These calculated values have been blurred a little, so none is exact.

For a Σ11(113) boundary in Cu with one O interstitial (site 1) per 2-fold supercell, we find the approximate r2SCAN (Ansatz, relaxing) E_seg per defect to be about -0.12 eV.
For reference, the approximate LDA (VASP, on a learned potential's structure) E_seg per defect for the Ir Σ11(113) GB with P substituted at its most open site is -1.54 eV.
Our approximate r2SCAN estimate of the E_seg per defect for a Σ5(310) Mo grain boundary with S at interstitial sites 1 and 2 is about -2.6 eV.
For the Σ5(210) GB of Ir (2-fold cell) interstitially co-doped with P at position 1 and B at position 2, the E_seg per defect at the approximate r2SCAN (VASP, on a learned potential's structure, cutoff ev: 450, mesh ang: 32) level of theory is -1.68 eV.
For a Σ5(310) grain boundary in Cu with S in hole 1 and S for its tight atom, the E_seg per defect expected from approximate r2SCAN is about -1.34 eV.
This section concerns the Σ17(334) GB of Mo with C inserted in cavity 1, whose E_seg per defect in approximate r2SCAN is -2.6 eV.
